Estimates, from a fitted model

# ML-estimated melting point T_m [K]; ML-estimated formation energy [eV/at.]; ML-estimated polycrystalline bulk modulus [GPa]; ML-estimated atomic volume [Å³ per atom]
Na15Co4 is 510 0.15 11.0 32.7
C14I3O4 is 710 0.01 11.3 17.86
F2 is 78 -0.22 4.01 15.15
CoBr is 900 -0.48 23.3 21.9
Dy2Se3 is 1900 -2.10 71 25.4
MoTe3O8 is 980 -1.34 46.3 14.30
AuI3 is 500 -0.06 13.0 37.5
In1.251K0.834S3 is 970 -0.90 27.8 26.0
GaW3 is 2400 -0.03 278 15.29
Ag3SbSe3 is 740 -0.18 26.4 24.0
Na2GeBr6 is 590 -1.19 14.0 30.5
HoTa3S9 is 1600 -1.33 65 20.4
Ni5Tl2 is 1100 0.07 134 13.78
CeSb3 is 1500 -0.75 59 28.0
GdPd2 is 1700 -0.86 122 18.41
Fm-3m CsORb is 810 -1.21 23.2 28.6
Rb3Bi2Cl9 is 850 -1.58 15.3 32.0
NbAg2Ge is 1400 -0.08 131 16.71
P63/mmc HfMg2 is 1300 -0.01 63 22.1
RbZr2N3 is 2100 -1.51 117 15.79
VAg(InS3)2 is 1100 -0.68 43.7 21.4
Eu2C2O7 is 1300 -2.58 101 11.88
Hf2Nd2S7 is 1800 -2.10 84 21.7
Cs3GdBeCl8 is 920 -2.33 19.1 31.4
GdSr is 1200 -0.01 18.7 43.0
LiOCAs is 740 -0.73 21.8 16.60
PTe is 700 0.02 25.8 26.3
Sm26Co8Pb9 is 1200 -0.47 53 27.1
CrAgSb2S6 is 960 -0.40 37.5 21.5
CeTeN is 1700 -1.56 75 21.8
Rb5Al2Fe3F17 is 1100 -3.16 63 14.66
CeAg8O6 is 1200 -0.84 89 15.19